Estimated by a model fitted to DFT

## 4H-carborundum, Sc interstitial migration, charge state +1
ML-r2SCAN results
migration barrier: 2.64 eV

## gallium(III) nitride, P atom occupying a Ga lattice site neighboring a Te atom occupying a N lattice site
ML-HSE06 results
pairing energy (neutral defects, isolated defects minus complex): 1.17 eV

## alpha-quartz silicon dioxide, Ge atom occupying a Si lattice site neighboring a Lu atom occupying a Si lattice site
ML-estimated HSE06 results
remark: shallow levels aren't counted
acceptor ionization energy (0/-1): 2.02 eV

## corundum aluminium oxide, Li–vacancy pair moving on the Al sublattice, charge state -5
ML-estimated HSE06 results
migration barrier: 2.13 eV

## tetragonal zirconium oxide, Pd interstitial migration, charge state 0
estimated r2SCAN results
migration barrier: 1.41 eV

## tetragonal SrTiO3 (I4/mcm), As on Ti's site next to Ta on Ti's site
estimated HSE06 results
pairing energy (Fermi level at the host's own trapped hole's level, isolated defects minus complex): -0.07 eV

## cubic boron nitride, Ti atom occupying a B lattice site neighboring H at an interstitial site
ML-predicted HSE06 results
remark: shallow levels aren't counted
transition level ε(+2/+1) measured from the VBM: 2.65 eV

## cubic yttrium(III) oxide (Ia-3), As atom occupying an O lattice site neighboring a Zr atom occupying an Y lattice site
ML-estimated HSE06 results
pairing energy (As(O) (q = -1) + Zr(Y) (q = +1) -> (As(O)–Zr(Y)) (q = 0), isolated defects minus complex): 0.92 eV